# A fitted model's guesses for known or invented materials

With ML-r²SCAN with hybrid band edges, we obtain for the interface between Si$_{2}$Sc$_{2}$O$_{7}$ and 4H-SiC (remark: a learned potential made the glass; this method failed a lab check) an electron barrier of 1.79 eV.
Calculations on triclinic TaC$_{2}$O$_{6}$ (space group P1) with ML-r²SCAN+rVV10 yield a formation energy of -1.99 eV per atom.
With ML-HSE, we obtain for a (010)-oriented surface of triclinic Be$_{3}$Sb$_{2}$P$_{4}$ (space group P$\bar{1}$) (from the bulk band edges) an ionization energy of 4.99 eV.
With an ML model of the study of a defect (r²SCAN+rVV10, against HSE06's band edges), we obtain for V on Al's site in Al4Sb3As (space group P-43m) (remark: further charges may be stable) a defect's formation energy in mid-gap, under the growth that favours it of 1.49 eV.
With ML-r²SCAN, we obtain for a (22$\bar{4}$1)-oriented surface of hexagonal Y$_{6}$FeGa$_{2}$ (space group P$\bar{6}$2m) a surface energy of 1.10 J/m².
Calculations on trigonal NiGa$_{2}$S$_{4}$ (space group P$\bar{3}$m1) with ML-r²SCAN+rVV10 yield an electron effective mass of 1.19 electron masses.
Calculations on La2O2(SeO3) (space group Pc) with ML-HSE yield a predicted band gap of 5.09 eV.
Calculations on the Ga$_{0.75}$In$_{0.25}$P/In$_{0.4375}$Al$_{0.5}$Ga$_{0.0625}$P heterojunction on a (001) GaP$_{0.875}$Sb$_{0.125}$ substrate with ML-HSE06 + SOC (remark: this method failed a lab check) yield a hole barrier from the first layer into the second of 0.22 eV.
Calculations on trigonal La$_{2}$O$_{4}$PtGa$_{3}$ (space group P3m1) with ML-r²SCAN yield a formation energy of -2.29 eV per atom.
Calculations on the interface between Ti$_{0.4}$Hf$_{0.6}$O$_{2}$ and MoSe$_{2}$ monolayer with ML-r²SCAN with hybrid band edges (remark: a learned potential made the glass; this method failed a lab check) yield an electron barrier of 0.91 eV.
Calculations on Hf2Nb14Ga7C8 (space group P63/mmc) with ML-r²SCAN yield a phonon-limited resistivity at 300 K of 58 μΩ cm.
With an ML model of a learned potential, we obtain for amorphous Si87Tb13 oxide a density of 2.69 g/cm³.